Formula & Space group & Method & Absorptive part of the interband relative permittivity at 0.5 eV \\
\hline
BaMgAg2Zn & Imm2 & ML-DFT-r2SCAN & 80 \\
orthorhombic Al$_9$Ni$_3$Lu & Pnc2, No. 30 & ML-DFT-r2SCAN & 43.7 \\
Sc3InSb & Pm-3m & ML-DFT-r2SCAN & 11.9 \\
tetragonal In$_{10}$Zn$_6$Al$_{15}$Nb$_5$Ca$_4$ & I4/mmm, No. 139 & ML-DFT-r2SCAN & 57 \\
BaCa3Pt & Pmn21 & ML-r²SCAN+rVV10 & 62 \\
tetragonal PtZn$_9$Ti$_2$ & P4/mmm, No. 123 & ML-DFT-r2SCAN & 54 \\
rhombohedral SrPt$_3$Sc$_4$ & R$\bar{3}$m, No. 166 & ML-DFT-r2SCAN & 68 \\
RuRh3In4 & I4/mmm & ML-DFT-r2SCAN & 21.1 \\